Task: estimate the ML-r2SCAN+rVV10 result for TiRu(110)/BaS(100) (remark: this method failed a lab check).
Answer: work of separation per unit area 1.2 J m⁻²

Q: What does ML-r2SCAN+rVV10 give for V3Si(100)/TaRu(101) (remark: this method failed a lab check)?
A: The work of separation per unit area is 4.7 J m⁻².

Q: What does ML-r2SCAN+rVV10 give for I4/mcm Cr5B3(001) on R-3 CaSnO3(0001) (remark: this method failed a lab check)?
A: The work of separation per unit area is 1.7 J m⁻².

Task: estimate the ML-r2SCAN+rVV10 result for P63/mmc AuSn(0001) on I41/a HfGeO4(001), fit 2 (remark: this method failed a lab check).
Answer: work of separation per unit area 0.5 J m⁻²

Q: What does ML-r2SCAN+rVV10 give for Ca4Al6O13(100)/SiGe(110) (remark: this method failed a lab check)?
A: The work of separation per unit area is 0.9 J m⁻².

Q: What does ML-r2SCAN+rVV10 give for P4/nmm SrHCl(001) on Pbam PbZrO3(001) (remark: this method failed a lab check)?
A: The work of separation per unit area is 0.6 J m⁻².

Q: What does ML-r2SCAN+rVV10 give for P6/mmm VB2(10-11) on I-42d CuInS2(101) (remark: this method failed a lab check)?
A: The work of separation per unit area is 1.2 J m⁻².

Q: What does ML-r2SCAN+rVV10 give for MgF2(100)/CuAlS2(101), fit 2 (remark: this method failed a lab check)?
A: The work of separation per unit area is 0.7 J m⁻².

Task: estimate the ML-r2SCAN+rVV10 result for Pm-3m CoAl(110) on I4/mmm MoSi2(101) (remark: this method failed a lab check).
Answer: work of separation per unit area 3.7 J m⁻²

Task: estimate the ML-r2SCAN+rVV10 result for monoclinic MoO2(100)/AgAuF4(112) (remark: this method failed a lab check).
Answer: work of separation per unit area 2.1 J m⁻²

Task: estimate the ML-r2SCAN+rVV10 result for Li3Sb(111)/TeO3(10-11) (remark: this method failed a lab check).
Answer: work of separation per unit area 3.7 J m⁻²

Q: What does ML-r2SCAN+rVV10 give for Fm-3m KBr(100) on Fd-3m YRh2(100) (remark: this method failed a lab check)?
A: The work of separation per unit area is 0.8 J m⁻².

Q: What does ML-r2SCAN+rVV10 give for Tc(0001)/ZnV2O6(10-1) (remark: this method failed a lab check)?
A: The work of separation per unit area is 1.8 J m⁻².

Task: estimate the ML-r2SCAN+rVV10 result for AgYTe2(001)/LaPt2(100), fit 2 (remark: this method failed a lab check).
Answer: work of separation per unit area 1.7 J m⁻²

Q: What does ML-r2SCAN+rVV10 give for BaTe(100)/Ba2ZnN2(101), fit 2 (remark: this method failed a lab check)?
A: The work of separation per unit area is 0.6 J m⁻².

Q: What does ML-r2SCAN+rVV10 give for LaGaO3(001)/NdSF(001) (remark: this method failed a lab check)?
A: The work of separation per unit area is 1.3 J m⁻².